Estimates for ideal, clean interfaces

1. rhombohedral titanium(III) oxide (01-12)/CsCl-type PrHg (110) junction: estimated r2SCAN+rVV10 separation work 1.53 J/m2
2. orthorhombic V6Si5 (010)/tetragonal Ti5Te4 (110) junction: estimated r2SCAN+rVV10 separation work 1.58 J/m2
3. Mg(0001) on BeO(11−20) (wurtzite structure): estimated r2SCAN+rVV10 (remark: this method failed a lab check: a work of adhesion's change between two substrates) ideal work of separation (W_sep) 0.29 J/m2
4. cubic titanium carbide (100)/β-Mo2N (001) junction: estimated r2SCAN+rVV10 separation work 4.63 J/m2
5. Fm-3m Na2O(111) on P-3m1 La2O2S(01-11): estimated r2SCAN+rVV10 separation work 0.44 J/m2
6. 1T-PdTe2 (0001)/trigonal silver subfluoride (01-11) junction: estimated r2SCAN+rVV10 separation work 0.99 J/m2
7. Im-3m Ra(100) on Pm-3n Nb3Pt(111): estimated r2SCAN+rVV10 separation work 1.81 J/m2
8. hexagonal titanium monoselenide (10-10)/tetragonal Nb21S8 (100) junction: estimated r2SCAN+rVV10 separation work 1.94 J/m2
9. α2-Ti3Al (0001)/orthorhombic copper monotelluride (001) junction: estimated r2SCAN+rVV10 separation work 1.84 J/m2
10. P-6m2 GaSe(0001) on Pmn21 Cu2CdSiS4(010): estimated r2SCAN+rVV10 separation work 0.28 J/m2
11. Pm-3m NdCd(110) on I4/mcm Co2B(101): estimated r2SCAN+rVV10 separation work 3.2 J/m2
12. cubic tetrairon nitride (100)/C15 HfMo2 (100) junction: estimated r2SCAN+rVV10 separation work 4.94 J/m2
13. tetragonal Ta2Se (001)/C15 LuIr2 (100) junction: estimated r2SCAN+rVV10 separation work 1.64 J/m2
14. gold (111)/zirconia (101) (tetragonal zirconia structure): estimated r2SCAN+rVV10 (remark: this method failed a lab check: a work of adhesion's change between two substrates) ideal work of separation (W_sep) 0.65 J/m2
15. titanium disilicide (001) [Cmcm]/cubic nickel monoaluminide (110) junction: estimated r2SCAN+rVV10 separation work 2.69 J/m2
16. cubic YIr2 (110)/tetragonal calcium molybdate (001) junction: estimated r2SCAN+rVV10 (remark: this method failed a lab check: work of separation) separation work 1.52 J/m2
17. Bi(0001) on W2C(111) (ζ-Fe2N structure): estimated r2SCAN+rVV10 (remark: this method has passed no lab check, and failed one on pairs that react) ideal work of separation (W_sep) 1.92 J/m2
18. Pnma PrScO3(100) on Pnma CaZrO3(100): estimated r2SCAN+rVV10 separation work 2.96 J/m2
19. cubic SrHg (110)/tetragonal magnesium fluoride (100) junction: estimated r2SCAN+rVV10 (remark: this method failed a lab check: work of separation) separation work 0.52 J/m2
20. fcc cobalt (111)/tetragonal palladium sulfide (101) junction: estimated r2SCAN+rVV10 (remark: this method failed a lab check: work of separation) separation work 2.3 J/m2
21. zirconium (0001)/Si-ended trivanadium silicide (111) (A15 type): estimated r2SCAN+rVV10 (remark: this method has passed no lab check, and failed one on pairs that react) ideal work of separation (W_sep) 4 J/m2
22. cubic Mo3Ga (110)/fcc gold (100) junction: estimated r2SCAN+rVV10 separation work 3.61 J/m2
23. chromium (110)/molybdenum mononitride (10−10) (δ-MoN type): estimated r2SCAN+rVV10 (remark: this method has passed no lab check, and failed one on pairs that react) ideal work of separation (W_sep) 3.85 J/m2
24. Cmcm NiB(010) on Im-3m Cs(110): estimated r2SCAN+rVV10 separation work 0.93 J/m2